Calculated results with some random noise added

orthorhombic HfO2 (space group Pca21), nearest-neighbor V_O–Al_Hf pair / approximate HSE06 / binding energy Eb (positive means attraction) for Al_Hf′ + V_O× ⇌ (Al_Hf-V_O)′: 0.33 eV